crystal, space group, theory, high-frequency dielectric constant
Li8Fe4Se11, "P1, triclinic", "ML-HSE06, on the structure from r2SCAN+U+rVV10", 6.25